Estimated by a model fitted to DFT

Compound	Space group	Case	Theory	Remark	Result
diamond cubic elemental silicon	-	Bi on a lattice site complexed with vanadium at an interstitial site	estimated HSE	-	E<sub>bind</sub> (neutral pair from neutral constituents, positive means attraction) 0.55 eV
wurtzite AlN	P63mc	Ge on Al's site next to Sr on Al's site	ML-estimated HSE	shallow levels aren't counted	(2-/0) thermodynamic transition level above the valence band edge 5.11 eV
InGaZnO4	P2/m	Sn on Ga's site next to interstitial Mn, an ordered alloy	ML-HSE	-	E<sub>bind</sub> (neutral pair from neutral constituents, positive means attraction) 0.05 eV
romarchite (tin(II) oxide)	-	Na-W pair (Na<sub>Sn</sub>–W<sub>Sn</sub>)	ML-predicted HSE	-	E<sub>bind</sub> (Na<sub>Sn</sub><sup>-</sup> + W<sub>Sn</sub><sup>2+</sup> → (Na<sub>Sn</sub>–W<sub>Sn</sub>)<sup>+</sup>, positive means attraction) 0.59 eV
monoclinic hafnium(IV) oxide	P2<sub>1</sub>/c	Ag-F pair (Ag<sub>Hf</sub>–F<sub>i</sub>)	estimated HSE	shallow levels aren't counted	(4-/2-) thermodynamic transition level above the valence band edge 2.54 eV
bixbyite diindium trioxide	-	Hf-Ta pair (Hf<sub>In</sub>–Ta<sub>In</sub>)	surrogate HSE	-	E<sub>bind</sub> (neutral pair from neutral constituents, positive means attraction) -0.58 eV
3C-carborundum	F-43m	Re<sub>i</sub> diffusion, q = +1	ML-r²SCAN	-	migration barrier 2.15 eV
α-quartz GeO2	P3121	Ca on Ge's site next to interstitial K	ML-HSE	-	E<sub>bind</sub> (Ca<sub>Ge</sub><sup>0</sup> + K<sub>i</sub><sup>+</sup> → (Ca<sub>Ge</sub>–K<sub>i</sub>)<sup>+</sup>, positive means attraction) 1.22 eV
zincite (zinc monoxide)	-	F-Y pair (F<sub>O</sub>–Y<sub>Zn</sub>)	ML-predicted HSE	-	E<sub>bind</sub> (F<sub>O</sub><sup>+</sup> + Y<sub>Zn</sub><sup>+</sup> → (F<sub>O</sub>–Y<sub>Zn</sub>)<sup>2+</sup>, positive means attraction) -0.54 eV
hexagonal lanthanum sesquioxide	P-3m1	Hf-K pair (Hf<sub>La</sub>–K<sub>La</sub>)	ML-predicted HSE	shallow levels aren't counted	(2-/-) thermodynamic transition level above the valence band edge 5.07 eV
β-Si3N4	P63/m	Zr on Si's site next to interstitial H	ML-estimated HSE	-	E<sub>bind</sub> (Zr<sub>Si</sub><sup>0</sup> + H<sub>i</sub><sup>-</sup> → (Zr<sub>Si</sub>–H<sub>i</sub>)<sup>-</sup>, positive means attraction) 0.93 eV
diamond (carbon)	-	Be-O pair (Be<sub>C</sub>–O<sub>i</sub>)	ML-predicted HSE	-	E<sub>bind</sub> (E<sub>F</sub> = E<sub>v</sub> + E<sub>g</sub>/2, positive means attraction) 1.94 eV
zinc-blende gallium monophosphide	-	Hf-Sn pair (Hf<sub>Ga</sub>–Sn<sub>Ga</sub>)	estimated HSE	-	E<sub>bind</sub> (neutral pair from neutral constituents, positive means attraction) -0.23 eV
θ-aluminum(III) oxide	C2/m	migration of the Re<sub>Al</sub>–v<sub>Al</sub> pair, q = -3	ML-predicted r²SCAN	-	migration barrier 2.86 eV
zinc-blende boron nitride	F-43m	Ge<sub>i</sub> diffusion, q = +2	ML-estimated HSE	-	migration barrier 2.37 eV
zinc-blende SiGe	-	As-Fe pair (As<sub>Si</sub>–Fe<sub>i</sub>), ordered alloy structure	ML-estimated HSE	-	E<sub>bind</sub> (As<sub>Si</sub><sup>+</sup> + Fe<sub>i</sub><sup>+</sup> → (As<sub>Si</sub>–Fe<sub>i</sub>)<sup>2+</sup>, positive means attraction) -0.34 eV
monoclinic gallium sesquioxide	-	B-Zn pair (B<sub>Ga</sub>–Zn<sub>Ga</sub>)	estimated HSE	-	E<sub>bind</sub> (n-type limit, E<sub>F</sub> = E<sub>c</sub>, positive means attraction) 0.17 eV
wurtzite GaN	P63mc	B on Ga's site next to Re on Ga's site	ML-predicted HSE	-	E<sub>bind</sub> (B<sub>Ga</sub><sup>0</sup> + Re<sub>Ga</sub><sup>3+</sup> → (B<sub>Ga</sub>–Re<sub>Ga</sub>)<sup>3+</sup>, positive means attraction) 0.26 eV
BAs	F-43m	Lu migration by the interstitial mechanism, zinc-blende, charge +1	ML-r²SCAN	-	migration barrier 2.25 eV
zinc-blende GaAs	F-43m	B on Ga's site next to Na on Ga's site	ML-predicted HSE	shallow levels aren't counted	(-/0) thermodynamic transition level above the valence band edge 0.13 eV
hafnium zirconate	Pc	Ca-W pair (Ca<sub>Zr</sub>–W<sub>Zr</sub>), ordered alloy structure	surrogate HSE	-	E<sub>bind</sub> (Ca<sub>Zr</sub><sup>2-</sup> + W<sub>Zr</sub><sup>-</sup> → (Ca<sub>Zr</sub>–W<sub>Zr</sub>)<sup>3-</sup>, positive means attraction) -0.2 eV
2H-moly disulfide	-	Si-W pair (Si<sub>Mo</sub>–W<sub>Mo</sub>)	estimated HSE	shallow levels aren't counted	(2-/-) thermodynamic transition level below the conduction band edge 0.59 eV
ZrSiO4	I41/amd	Sn migration by the interstitial mechanism, zircon-type, charge +4	estimated HSE	-	migration barrier 1.5 eV
cassiterite (tin(IV) oxide)	-	C-Li pair (C<sub>O</sub>–Li<sub>i</sub>)	ML-HSE	-	E<sub>bind</sub> (C<sub>O</sub><sup>4+</sup> + Li<sub>i</sub><sup>+</sup> → (C<sub>O</sub>–Li<sub>i</sub>)<sup>5+</sup>, positive means attraction) -1.17 eV
zinc-blende indium monophosphide	F-43m	N at an interstitial site complexed with vanadium at an interstitial site	estimated HSE	shallow levels aren't counted	(0/+) thermodynamic transition level above the valence band edge 0.88 eV
anatase titanium(IV) oxide	I4<sub>1</sub>/amd	Co<sub>i</sub> diffusion, q = +1	ML-predicted r²SCAN	-	migration barrier 0.82 eV
calcium difluoride	Fm-3m	Be-N pair (Be<sub>i</sub>–N<sub>i</sub>)	ML-HSE	-	E<sub>bind</sub> (n-type limit, E<sub>F</sub> = E<sub>c</sub>, positive means attraction) 0.44 eV